Output of a DFT surrogate for real and hypothetical materials (not calculations)

ML-r2SCAN run on GdAlIn5 (P4/mmm, #123) finished: shear wave velocity = 1.55 km/s
ML-r2SCAN run on Hf2Cr2Ru (I4/mmm, #139) finished: shear wave velocity = 2.71 km/s
ML-r2SCAN run on NiH6IrPtRh (Pm-3m) finished: shear wave velocity = 2.33 km/s
ML-r2SCAN run on Mg3Rh3Ti (Cmmm) finished: shear wave velocity = 2.96 km/s
ML-r2SCAN run on DyBiO3 (C2/c) finished: shear wave velocity = 2.14 km/s
ML-r2SCAN run on titanium tin carbide (P63/mmc, #194) finished: shear wave velocity = 3.96 km/s
ML-r2SCAN run on Al3Pd4Zr (Fmmm, #69) finished: shear wave velocity = 2.48 km/s
ML-r2SCAN run on Rb2AlP3O10 (P21/c, #14) finished: shear wave velocity = 2.64 km/s
ML-r2SCAN run on In2Pb (P-3m1, #164) finished: shear wave velocity = 0.960 km/s
ML-r2SCAN run on Sc6Pd5Zn (Immm) finished: shear wave velocity = 2.43 km/s
ML-r2SCAN run on Zr3CoAuIrAl3 (P-6, #174) finished: shear wave velocity = 2.94 km/s
ML-r2SCAN run on K2Rb2Zn3Cd3S8 (P1, #1) finished: shear wave velocity = 1.99 km/s
ML-r2SCAN run on VCoHfRh (Pmmm, #47) finished: shear wave velocity = 2.59 km/s
ML-r2SCAN run on Ta36Si17C18Sb (P-6m2) finished: shear wave velocity = 3.11 km/s
ML-r2SCAN run on Ca2ZnSi2 (C2/m) finished: shear wave velocity = 3.77 km/s
ML-r2SCAN run on Ru2MgSi (P4/mmm, #123) finished: shear wave velocity = 3.59 km/s
ML-r2SCAN run on Y2Ni2Zn2C (C2/m, #12) finished: shear wave velocity = 2.38 km/s
ML-r2SCAN run on AlNiRhCo (Pmmm) finished: shear wave velocity = 3.27 km/s
ML-r2SCAN run on Sc10Ga10Si4Ni6Au (Immm, #71) finished: shear wave velocity = 3.48 km/s
ML-r2SCAN run on LaIrAlGa (C2/m, #12) finished: shear wave velocity = 1.95 km/s
ML-r2SCAN run on BaNaNb14O18 (P4/mmm, #123) finished: shear wave velocity = 4.27 km/s
ML-r2SCAN run on TmOsN (Pnma, #62) finished: shear wave velocity = 2.63 km/s
ML-r2SCAN run on Sr2Au2SbAs (P3m1) finished: shear wave velocity = 1.94 km/s
ML-r2SCAN+U run on SmNi2O4 (C2/c, #15) finished: shear wave velocity = 3.07 km/s
ML-r2SCAN run on LiTiO(VO4) (Pnma) finished: shear wave velocity = 3.78 km/s
ML-r2SCAN run on GdV3Ni3GeP (P4mm, #99) finished: shear wave velocity = 3.19 km/s
ML-r2SCAN+U run on AgBi2Sc2O4 (P21/c, #14) finished: shear wave velocity = 1.91 km/s
ML-r2SCAN run on Ca4Co7Ir3Rh3 (C2/m, #12) finished: shear wave velocity = 2.29 km/s
ML-r2SCAN+rVV10 run on Sr2HfGeSe5 (Cmc21, #36) finished: shear wave velocity = 2.08 km/s
ML-r2SCAN run on Ni2PtB4 (R-3m, #166) finished: shear wave velocity = 3.13 km/s
ML-r2SCAN run on RbAl(BH4)4 (Fddd) finished: shear wave velocity = 1.89 km/s
ML-r2SCAN run on Au3Ti2CuZn3 (P-62m) finished: shear wave velocity = 1.99 km/s